Surrogate-model predictions

The Cd_Ge-Ca_Ge complex in rutile GeO2 (space group P42/mnm, #136) was studied in estimated HSE06, where its binding energy (positive if they attract) (Ca_Ge(0) + Cd_Ge(-1) → Ca_Ge–Cd_Ge(-1)) equals 1.04 eV.
Within surrogate HSE06, Be on In's site next to C on O's site in bixbyite In2O3 (space group Ia-3) is found to have a binding energy (positive if they attract) (Fermi level at the conduction band's bottom) of 2.32 eV.
The F_i-Be_Si complex in 3C-SiC (space group F-43m, #216) was studied in ML-predicted HSE06, where its binding energy (positive if they attract) (Fermi level at mid-gap) equals 1.86 eV.
The Cl_O-As_O complex in monoclinic Ga2O3 was studied in estimated HSE06, where its binding energy (positive if they attract) (As_O(-1) + Cl_O(+1) → As_O–Cl_O(0)) equals 0.51 eV.
Within ML-predicted HSE06, As on Si's site next to B on Si's site in diamond cubic Si (space group Fd-3m) is found to have a binding energy (positive if they attract) (between neutral defects) of 1.51 eV.
The F_i-Fe_Zn complex in zinc-blende ZnSe was studied in ML-estimated HSE06, where its binding energy (positive if they attract) (Fe_Zn(+1) + F_i(0) → Fe_Zn–F_i(+1)) equals 0.37 eV.
A vacancy of N next to interstitial Li in BN (space group F-43m) was studied in estimated HSE06, where its binding energy (positive if they attract) (v_N(+1) + Li_i(+1) → v_N–Li_i(+2)) equals 0.34 eV.
The Hf_i-Al_Hf complex in monoclinic HfO2 was studied in estimated HSE06, where its binding energy (positive if they attract) (Al_Hf(-1) + Hf_i(+3) → Al_Hf–Hf_i(+2)) equals 1.96 eV.
The F_O-C_O complex in rutile SnO2 was studied in ML-predicted HSE06, where its binding energy (positive if they attract) (between neutral defects) equals 1.46 eV.
The K_i-Se_O complex in alpha-quartz SiO2 (space group P3221, #154) was studied in ML-predicted HSE06, where its binding energy (positive if they attract) (Se_O(0) + K_i(-1) → Se_O–K_i(-1)) equals 0.97 eV.
The Mo_Ga-Be_Ga complex in hexagonal GaN was studied in estimated HSE06, where its binding energy (positive if they attract) (Be_Ga(-1) + Mo_Ga(+1) → Be_Ga–Mo_Ga(0)) equals 0.58 eV.
Within ML-estimated HSE06, the Zn_Si-Y_Si complex in sinoite (Si2N2O) is found to have a binding energy (positive if they attract) (Y_Si(+1) + Zn_Si(0) → Y_Si–Zn_Si(+1)) of 1.15 eV.
Mn on Mo's site next to Si on S's site in 2H-MoS2 (space group P63/mmc) was studied in estimated HSE06, where its binding energy (positive if they attract) (Mn_Mo(0) + Si_S(0) → Mn_Mo–Si_S(0)) equals 0.69 eV.
Within ML-estimated HSE06, the Ni_i-N_i complex in wurtzite AlN is found to have a binding energy (positive if they attract) (N_i(0) + Ni_i(+1) → N_i–Ni_i(+1)) of 1.3 eV.
Interstitial Cu next to interstitial H in 2H-WSe2 (space group P63/mmc) was studied in estimated HSE06, where its binding energy (positive if they attract) (Cu_i(+1) + H_i(0) → Cu_i–H_i(+1)) equals 0.09 eV.
The Li_i-O_As complex in zinc-blende AlAs was studied in ML-HSE06, where its binding energy (positive if they attract) (between neutral defects) equals 1.72 eV.